Q: What does ML-r2SCAN meta-GGA give for As1 Cu1 Ge1 (P213, No. 198)?
A: The formation enthalpy is 0.07 eV/atom.

Task: estimate the ML-r2SCAN meta-GGA result for ZrZn4P4Ru2 (P2/m) (remark: without LO-TO splitting).
Answer: top zone-centre optical mode 404 cm^-1

Q: What does ML-r2SCAN+rVV10 give for the PbF2 (110)/CuPd (110) interface (remark: this method failed a lab check)?
A: The reversible work per unit area to separate the interface into two free surfaces is 0.71 J/m^2.

Q: What does ML-r2SCAN+rVV10 give for the (113) surface of Ba1 O1 Sn1 Sr2 (P4/mmm, No. 123)?
A: The workfunction is 2.25 eV.

Task: estimate the ML-r2SCAN meta-GGA result for PtIn2/Si (110), with Ti segregated at the interface.
Answer: interface energy 0.59 J/m^2

Q: What does ML-r2SCAN meta-GGA give for the interchange of one Sn atom and one V atom in P1 Sn1 V1 (C2/m, No. 12) (charge: 0)?
A: The ΔE for site exchange of a nearby atom pair is 3.18 eV.

Q: What does ML-r2SCAN with HSE06 band edges give for a sulfur vacancy (V_S) in Ag2 Al1 Ga1 S4 (I-4, No. 82) (remark: further charges may be stable)?
A: The acceptor level (0/-) above Ev is 2.28 eV.

Q: What does ML-r2SCAN+rVV10 give for the (110) surface of Al1 Au1 Ga1 Li1 S4 (P2221, No. 17)?
A: The specific surface energy is 0.59 J/m^2.

Q: What does ML-r2SCAN+rVV10 give for amorphous Al43Si30C27 oxynitride with 46% N (remark: a learned potential made the glass)?
A: The energy of formation ΔEf is -1.97 eV/atom.

Q: What does ML-r2SCAN meta-GGA give for amorphous La0.41Zn0.27Si0.25Ta0.07Ox (remark: a learned potential made the glass)?
A: The total dielectric constant (electronic + ionic) is 16.6.

Task: estimate the ML-HSE06 hybrid DFT result for Ca2 Na3 Np1 O6 (C2/m, No. 12).
Answer: predicted bandgap 3.17 eV

Task: estimate the ML-r2SCAN meta-GGA result for MgAl2S4 (I-43d) (at 300 K).
Answer: lattice thermal conductivity κ_pure of isotopically pure material 13.2 W/mK

Q: What does ML-r2SCAN+D3 give for amorphous Sb33Se67 (remark: a learned potential made the glass)?
A: The predicted electronic gap not counting tail states is 1.08 eV.

Task: estimate the ML-r2SCAN+rVV10 result for the Nb-terminated NbB2 (0001)/Mg (0001) interface (remark: this method failed a lab check).
Answer: reversible work per unit area to separate the interface into two free surfaces 2.87 J/m^2

Q: What does ML-HSE06 + spin-orbit coupling give for In0.25Ga0.75As0.6875Sb0.3125/InP, coherently strained to (001)-oriented Zn0.5Cd0.5Se (remark: this method failed a lab check)?
A: The electron barrier from the first layer into the second layer is 0.07 eV.

Q: What does ML-r2SCAN meta-GGA give for H dissolved in Rh at 550 K?
A: The free energy of grain boundary segregation is -0.39 eV.